These calculated values have been blurred a little, so none is exact

C on Si's site next to F on C's site in 4H-SiC (P63mc) was studied in approximate HSE06, where its E(2+/+) - E$_{VBM}$ equals 2.04 eV. Within approximate HSE06, a titanium-for-hafnium substitution adjacent to a missing hafnium atom in polar orthorhombic hafnium oxide (Pca2$_{1}$, #29) (remark: Ti_Hf–v_Hf(-4) may not be converged; Ti_Hf–v_Hf can rearrange into a lower defect) is found to have an E(2-/4-) - E$_{VBM}$ of 1.53 eV.